Estimates for ideal, clean interfaces

surrogate r²SCAN+rVV10 run on Pnma CaH2(100) on Ibam Ba2ZnBi2(010) finished: work of interfacial separation = 0.6 J m⁻²